Predictions of a model fitted to DFT for possibly hypothetical materials (not calculations):

compound & space group & system & theory & r2SCAN E$_{ad}$(CO) [eV] \\
\hline
TiIn$_{4}$Ir$_{3}$ & Im-3m & (110)-oriented surface & ML-r2SCAN & -2.07 \\